Estimates for ideal, clean interfaces

With estimated r²SCAN+rVV10, we obtain for a BaMoO<sub>3</sub>(100)/Fe<sub>3</sub>Si(100) junction an interface separation energy of 4.61 J m⁻².
With estimated r²SCAN+rVV10, we obtain for a CdZnTe<sub>2</sub>(001) [zincblende (100)]/NaF(100) junction an interface separation energy of 0.36 J m⁻².
Calculations on Im-3m Mo(110) on I41/amd Mo2N(101) with estimated r²SCAN+rVV10 yield an interface separation energy of 5.02 J m⁻².
With estimated r²SCAN+rVV10, we obtain for a Zr<sub>3</sub>Te(110)/AlInAs<sub>2</sub>(100) [zincblende (110)] junction (remark: this method failed a lab check: work of separation) an interface separation energy of 3.09 J m⁻².
Calculations on a RuAl(110)/NbTe<sub>4</sub>(111) junction with estimated r²SCAN+rVV10 yield an interface separation energy of 2.03 J m⁻².
With estimated r²SCAN+rVV10, we obtain for P-62m Pd2Si(10-10) on F-43m ScPtSb(110) (remark: this method failed a lab check: work of separation) an interface separation energy of 2.58 J m⁻².
With estimated r²SCAN+rVV10, we obtain for a PtGe(001)/VRh<sub>3</sub>(100) junction an interface separation energy of 3.85 J m⁻².
With estimated r²SCAN+rVV10, we obtain for a V<sub>6</sub>Si<sub>5</sub>(011)/Sn(101) junction an interface separation energy of 2.08 J m⁻².
Calculations on a WSi<sub>2</sub>(110)/BeF<sub>2</sub>(10-11) junction with estimated r²SCAN+rVV10 (remark: this method failed a lab check: work of separation) yield an interface separation energy of 0.75 J m⁻².
Calculations on Cmcm YSi(010) on Pnma Ni3B(010) with estimated r²SCAN+rVV10 yield an interface separation energy of 4.15 J m⁻².
Calculations on a Pb<sub>2</sub>OClF(010)/NdScO<sub>3</sub>(101) junction with estimated r²SCAN+rVV10 yield an interface separation energy of 0.88 J m⁻².
With estimated r²SCAN+rVV10, we obtain for a V<sub>3</sub>Si(110)/LaH<sub>2</sub>(110) junction an interface separation energy of 2.22 J m⁻².
With estimated r²SCAN+rVV10, we obtain for a fcc Co(100)/RuTe<sub>2</sub>(100) junction (remark: this method failed a lab check: work of separation) an interface separation energy of 1.73 J m⁻².
Calculations on a TiSi<sub>2</sub>(001) [Cmcm]/NaH(100) junction with estimated r²SCAN+rVV10 (remark: this method failed a lab check: work of separation) yield an interface separation energy of 0.78 J m⁻².
Calculations on a WTe<sub>2</sub>(001)/Ag(110) junction with estimated r²SCAN+rVV10 yield an interface separation energy of 0.87 J m⁻².
Calculations on an Y<sub>2</sub>C(0001)/Tc(10-10) junction with estimated r²SCAN+rVV10 yield an interface separation energy of 3.36 J m⁻².